These calculated values have been blurred a little, so none is exact

When the Si_Al-Zr_Al complex in alpha-Al2O3 is calculated with approximate HSE06 hybrid DFT, the Eb (Si_Al^{-} + Zr_Al^{-} ⇌ (Si_Al-Zr_Al)^{2-}, energy released on pairing) is 1.36 eV. We ran approximate HSE06 hybrid DFT on the Na_Zn-V_S complex in sphalerite (ZnS) and found that its E(+/-) - E_VBM is 1.76 eV. We ran approximate r2SCAN meta-GGA on germanium-vacancy-assisted migration of germanium-site carbon in Ge (doubly negative) and found that its migration energy (Em) for three-dimensional transport is 3.01 eV. When Si on La's site next to interstitial H in hexagonal La2O3 in P-3m1 is calculated with approximate HSE06 hybrid DFT, the E(0/2-) - E_VBM is 4.32 eV. We ran approximate HSE06 hybrid DFT on the Ge_Si-Si_C complex in 4H-SiC (remark: Ge_Si–Si_C(+1) can rearrange into a lower defect; Ge_Si–Si_C(0) can rearrange into a lower defect) and found that its E(+/0) - E_VBM is -0.1 eV. We ran approximate r2SCAN meta-GGA on F migration by the vacancy mechanism in TiO2 in P42/mnm (rutile, on O's site, paired with a vacancy of O, charge +3) (remark: The guest and the vacancy have formal charges of one sign, so they may repel, and be kept together only by the definition) and found that its migration energy (Em) for three-dimensional transport is 1.5 eV. We ran approximate HSE06 hybrid DFT on the V_O-V_O complex in HfZrO4 in Pc, no. 7 (long-range-ordered alloy) and found that its E(0/2-) - E_VBM is 5.5 eV. We ran approximate HSE06 hybrid DFT on Al on Si's site next to C on Si's site in α-quartz SiO2 in P3221 and found that its E(0/-) - E_VBM is 2.31 eV. We ran approximate HSE06 hybrid DFT on the Ge_Ga-O_i complex in beta-Ga2O3 and found that its Eb (Fermi energy at the conduction band edge, energy released on pairing) is 1.8 eV. We ran approximate HSE06 hybrid DFT on the Ag_Zn-Ga_Zn complex in ZnO and found that its Eb (Fermi energy at mid-gap, energy released on pairing) is 0.52 eV. We ran approximate HSE06 hybrid DFT on the F_O-In_Hf complex in monoclinic HfO2 and found that its E(0/2-) - E_VBM is 4.98 eV. When B on C's site next to B on C's site in C in Fd-3m is calculated with approximate HSE06 hybrid DFT, the E(0/-) - E_VBM is 1.14 eV. We ran approximate r2SCAN meta-GGA on silver interstitial migration in bixbyite In2O3 in Ia-3, no. 206 (singly positive) and found that its migration energy (Em) for three-dimensional transport is 1.33 eV. We ran approximate r2SCAN meta-GGA on nickel-vacancy-assisted migration of nickel-site niobium in orthorhombic NiSi in Pnma, no. 62 and found that its E_mig along [0 1 0] is 2.2 eV. We ran approximate HSE06 hybrid DFT on the V_O-V_Zn complex in InGaZnO4 in P2/m, no. 10 (long-range-ordered alloy) and found that its Eb (Fermi energy at mid-gap, energy released on pairing) is 2 eV. We ran approximate HSE06 hybrid DFT on potassium interstitial migration in α-quartz GeO2 in P3121, no. 152 (singly positive) and found that its E_mig along [0 0 1] is 0.35 eV. When cobalt-vacancy-assisted migration of cobalt-site magnesium in hcp Co in P63/mmc, no. 194 is calculated with approximate r2SCAN meta-GGA, the migration energy (Em) for three-dimensional transport is 0.92 eV. When Li on Mg's site next to Ti on Mg's site in MgO in Fm-3m is calculated with approximate HSE06 hybrid DFT, the Eb (Li_Mg^{-} + Ti_Mg^{0} ⇌ (Li_Mg-Ti_Mg)^{-}, energy released on pairing) is 0.02 eV. When the Al_Si-C_i complex in Si is calculated with approximate HSE06 hybrid DFT (remark: Al_Si–C_i can rearrange into a lower defect), the Eb (Al_Si^{-} + C_i^{+} ⇌ (Al_Si-C_i)^{0}, energy released on pairing) is 1.25 eV. When the Cd_Ga-Cd_Ga complex in GaN is calculated with approximate HSE06 hybrid DFT, the Eb (Cd_Ga^{-} + Cd_Ga^{0} ⇌ (Cd_Ga-Cd_Ga)^{-}, energy released on pairing) is 0.51 eV. We ran approximate r2SCAN meta-GGA on Pt migration by the vacancy mechanism in W in Im-3m (bcc, on W's site, paired with a vacancy of W) and found that its migration energy (Em) for three-dimensional transport is 1.75 eV. We ran approximate HSE06 hybrid DFT on the V_As-H_i complex in GaAs (remark: v_As–H_i can rearrange into a lower defect) and found that its E(2+/0) - E_VBM is 0.56 eV. When the Si_Sc-V_O complex in cubic Sc2O3 in Ia-3, no. 206 is calculated with approximate HSE06 hybrid DFT, the E(+/-) - E_VBM is 5.09 eV. When Zr migration by the interstitial mechanism in Si2N2O in Cmc21 (orthorhombic, charge +2, unpaired electrons: 2) is calculated with approximate HSE06 hybrid DFT, the E_mig along [0 0 1] is 1.14 eV. We ran approximate HSE06 hybrid DFT on Mg on B's site next to Mg on B's site in h-BN in P63/mmc (remark: Mg_B–Mg_B can rearrange into a lower defect) and found that its Eb (Fermi energy at mid-gap, energy released on pairing) is 1.02 eV. When the P_Si-V_O complex in HfSiO4 in I41/amd, no. 141 is calculated with approximate HSE06 hybrid DFT, the Eb (P_Si^{+} + V_O^{0} ⇌ (P_Si-V_O)^{+}, energy released on pairing) is 1.01 eV. When Re on W's site in 2H-WSe2 in P63/mmc is calculated with approximate HSE06 hybrid DFT (remark: the donor level of Re_W is probably too deep), the E(+/0) - E_VBM is 1.04 eV. When antimony interstitial migration in zircon-type ZrSiO4 in I41/amd, no. 141 (singly negative) is calculated with approximate r2SCAN meta-GGA, the E_mig along [0 0 1] is 0.73 eV. We ran approximate HSE06 hybrid DFT on the V_As-H_i complex in cubic BAs (remark: v_As–H_i(0) can rearrange into a lower defect; v_As–H_i(-1) can rearrange into a lower defect; v_As–H_i can rearrange into a lower defect) and found that its E_CBM - E(0/-) is 0.92 eV. We ran approximate HSE06 hybrid DFT on the Ca_Al-Ge_Al complex in AlN and found that its E(0/2-) - E_VBM is 5.12 eV. When chromium interstitial migration in ZnTe (singly positive, unpaired electrons: 5) is calculated with approximate r2SCAN meta-GGA, the migration energy (Em) for three-dimensional transport is 0.51 eV. We ran approximate HSE06 hybrid DFT on the Be_In-V_P complex in InP and found that its Eb (Be_In^{-} + V_P^{3+} ⇌ (Be_In-V_P)^{2+}, energy released on pairing) is 1.68 eV.